# Machine-learning estimates (not simulated directly)

KGeF3 in P1
functional: ML-r2SCAN+rVV10
total magnetic moment per atom: 0.00 Bohr magnetons per atom

Y2NiSiO6 in R-3
functional: ML-DFT-r2SCAN
total magnetic moment per atom: 0.00 Bohr magnetons per atom

Mg3HfSn8 in P3m1
functional: ML-revTPSS
total magnetic moment per atom: 0.00 Bohr magnetons per atom

ordered CoGa0.5Al0.5 in P4/mmm
functional: ML-DFT-r2SCAN
total magnetic moment per atom: 0.00 Bohr magnetons per atom

Fe5Co4B6F40 in Pna2_1
functional: ML-r2SCAN+U+rVV10
total magnetic moment per atom: 0.00 Bohr magnetons per atom

LiPtSn2 in Fm-3m
functional: ML-r2SCAN+rVV10
total magnetic moment per atom: 0.00 Bohr magnetons per atom

SnAl2Se in P-4m2
functional: ML-DFT-r2SCAN
total magnetic moment per atom: 0.00 Bohr magnetons per atom

KGaO2 in R-3m
functional: ML-HSE06+D3
total magnetic moment per atom: 0.00 Bohr magnetons per atom

C24H40O6 in P-1
functional: ML-r2SCAN+rVV10
total magnetic moment per atom: 0.00 Bohr magnetons per atom

Ba2Bi11PPdF42 in C2
functional: ML-r2SCAN0
total magnetic moment per atom: 0.00 Bohr magnetons per atom

HfNi2B2 in I4/mmm
functional: ML-DFT-r2SCAN
total magnetic moment per atom: 0.00 Bohr magnetons per atom

Au2InNi2Sn in Cmc2_1
functional: ML-DFT-r2SCAN
total magnetic moment per atom: 0.00 Bohr magnetons per atom